Machine-learning estimates for possibly hypothetical materials

Compound, Space group, Method, Result
AlSb(10-10) surface, "P6_3mc, #186", ML-r2SCAN+rVV10, ionization energy 5.09 eV
NbAl4Pt15, P-1, ML-r2SCAN meta-GGA, E_form -0.72 eV per atom